Surrogate-model predictions

ML-estimated r²SCAN+rVV10 gives Sr(001) on ZnO(11−20) (wurtzite structure) (remark: this method failed a lab check: a work of adhesion's change between two substrates) a work of interfacial separation per unit area of 1.45 J/m2.

ML-estimated r²SCAN+rVV10 gives Al(111) [Fm-3m] covered by SiTe2(0001) [P-3m1] an interface separation energy of 0.79 J/m2.

ML-estimated r²SCAN+rVV10 gives NbRh3(100) [Pm-3m] covered by Hf3Ge(100) [P4_2/n] an interface separation energy of 4.97 J/m2.

ML-estimated r²SCAN+rVV10 gives NbAu2(10-10) [P6/mmm] covered by Ta2Si(101) [I4/mcm] an interface separation energy of 4.58 J/m2.

ML-estimated r²SCAN+rVV10 gives Ge2ON2(100) [Cmc2_1] covered by CuAu3(111) [Pm-3m] (remark: this method failed a lab check: work of separation) an interface separation energy of 2.24 J/m2.

ML-estimated r²SCAN+rVV10 gives Bi2Te2S(0001) [R-3m] covered by YbHg(110) [Pm-3m] (remark: this method failed a lab check: work of separation) an interface separation energy of 1.13 J/m2.

ML-estimated r²SCAN+rVV10 gives CdS(110) [F-43m] covered by BaCu2O2(100) [I4_1/amd] an interface separation energy of 0.82 J/m2.

ML-estimated r²SCAN+rVV10 gives Ag2BaSnS4(001) [I222] covered by CuAu(110) [P4/mmm] (remark: this method failed a lab check: work of separation) an interface separation energy of 1.04 J/m2.

ML-estimated r²SCAN+rVV10 predicts that In6WO12(0001) [R-3] covered by TiSi2(001) [Fddd] (remark: this method failed a lab check: work of separation) has an interface separation energy of 1.79 J/m2.

ML-estimated r²SCAN+rVV10 predicts that Y2Ti2O7(110) [Fd-3m] covered by W(110) [Pm-3n] (remark: this method failed a lab check: work of separation) has an interface separation energy of 2 J/m2.

ML-estimated r²SCAN+rVV10 gives Mo5Ge3(110) [I4/mcm] covered by ThN(100) [Fm-3m] an interface separation energy of 2.54 J/m2.

ML-estimated r²SCAN+rVV10 gives Bi4Se3(0001) [R-3m] covered by LaMg(111) [Pm-3m] an interface separation energy of 2.84 J/m2.

ML-estimated r²SCAN+rVV10 gives AuI(001) [P4_2/ncm] covered by BaSe(100) [Fm-3m] an interface separation energy of 0.25 J/m2.

ML-estimated r²SCAN+rVV10 predicts that CaMg2As2(0001) [P-3m1] covered by CuPN2(100) [I-42d] has an interface separation energy of 2.43 J/m2.

ML-estimated r²SCAN+rVV10 gives the Nb(110)/BaO(110) (rock salt type) interface (remark: this method failed a lab check: a work of adhesion's change between two substrates) a work of interfacial separation per unit area of 1.71 J/m2.

ML-estimated r²SCAN+rVV10 gives Pt(111) [Fm-3m] covered by V2C(111) [Pbcn] an interface separation energy of 5.12 J/m2.